Estimates from a network trained on simulations (not first-principles results).

When a cubic ZrN(100)/cubic AlAs(100) stack is calculated with ML-r²SCAN+rVV10 (remark: this method failed a lab check), the work of separation is 1.55 J/m². When vacancy-mediated Ni self-diffusion in Ni [P6$_3$/mmc, No. 194] (path: the easiest) is calculated with ML-r²SCAN on a learned potential's paths, the migration barrier is 0.94 eV. We ran ML-r²SCAN on U2Al3Si [R-3m] and found that its mean linear thermal expansion at 300 K is 11.1 ppm/K. When the MgS$_{1-x}$Te$_x$ (x = 0.5625)–In$_x$Al$_{1-x}$As (x = 0.625) heterointerface grown on GaSb(110) is calculated with ML-HSE06 + spin-orbit coupling (remark: this method failed a lab check), the electron barrier from the first layer into the second is -1.15 eV. When a Mg-on-In substitution (MgIn) in InGaS$_3$ [P3c1, No. 158] is calculated with ML-HSE (remark: further charges may be stable), the transition level above valence band (+1/0) is 0.36 eV. When Y$_5$W$_2$C$_7$ [Cmmm, No. 65] is calculated with ML-r²SCAN, the phonon-limited resistivity at 300 K is 74 μΩ cm. When a trigonal La$_2$O$_3$(0001)/cubic GaSb(110) stack is calculated with ML-r²SCAN+rVV10 (remark: this method failed a lab check), the work of separation is 0.62 J/m². We ran ML-RPBE on the In$_{14}$GaBi(201) surface [P4/mmm, No. 123] and found that its adsorption energy of N by RPBE is 1.25 eV. When monolayer GeSe on VSe2 is calculated with ML-r²SCAN+rVV10, the unrelaxed work of separation is 0.37 J/m². When a tetragonal BaHfN$_2$(001)/tetragonal ZnGa$_2$Se$_4$(100) stack is calculated with ML-r²SCAN+rVV10 (remark: this method failed a lab check), the work of separation is 0.54 J/m². We ran ML-r²SCAN on NbIr2 [Cm] (remark: without LO-TO splitting) and found that its highest zone-center phonon frequency is 216 cm-1. We ran ML-r²SCAN+rVV10 on TlAl$_3$(LaO$_3$)$_4$ [C2/c, No. 15] and found that its bulk modulus is 176 GPa. We ran ML-r²SCAN with HSE06 band edges on the SnP$_3$/c-BN(001) contact (remark: this method failed a lab check) and found that its electron barrier is 3.00 eV. When Hf$_2$Zr$_{12}$Ge [R3, No. 146] is calculated with ML-r²SCAN, from the Fermi surface, the mean plasma frequency is 2.09 eV. When Ti$_{11}$GeAs$_8$O$_2$ [P$\bar{6}$m2, No. 187] is calculated with ML-r²SCAN+rVV10, the shear modulus is 85 GPa. When Fe$_3$Zr on an amorphous ZrO$_2$ substrate is calculated with ML-r²SCAN (remark: a learned potential made the glass; this method failed a lab check), the effective work function is 3.85 eV. When a P-on-Fe substitution (PFe) in Nb$_2$FePdSn$_2$ [I$\bar{4}$2d, No. 122] is calculated with ML-r²SCAN with HSE06 band edges (remark: further charges may be stable), the transition level above valence band (0/-1) is 1.05 eV. When the HfSiS/monolayer WSe$_2$ contact is calculated with ML-r²SCAN+rVV10 with HSE06 band edges (remark: this method failed a lab check), the electron barrier is 1.27 eV. When a La(Si) center in hexagonal La3CoSiS7 [P63, hexagonal] is calculated with ML-HSE (remark: further charges may be stable), the transition level above valence band (+1/0) is 0.24 eV. When Ir(001) bonded to CaF$_2$(110) is calculated with ML-r²SCAN+rVV10 with HSE06 band edges, the electron barrier is 4.88 eV. When LiGa6AgGeRh6 [P1] is calculated with ML-r²SCAN, the formation energy is -0.55 eV/atom. We ran ML-r²SCAN with hybrid band edges on an amorphous Lu$_{0.6}$Hf$_{0.4}$O$_{1.7}$/GaN stack (remark: a learned potential made the glass; this method failed a lab check) and found that its electron barrier is 1.64 eV. When Cmcm Gd3NbO7(010) on P-4m2 InGaAs2(100) [zincblende (110)] is calculated with ML-r²SCAN+rVV10 with HSE06 band edges (remark: 4f levels left out), the valence offset (film less substrate) is -2.07 eV. When Na$_2$LiBiO$_4$ [P$\bar{1}$, No. 2] is calculated with ML-r²SCAN+rVV10, the shear modulus is 46.9 GPa.